YAgOSe (#129), at a temperature of 300 K
functional: ML-r2SCAN meta-GGA
heat-capacity-weighted anharmonic linewidth (% of frequency): 5.81

TaFeZn2 (#47)
functional: ML-r2SCAN meta-GGA
fraction of daylight transmitted by a 10-nm-thick film: 22.3 %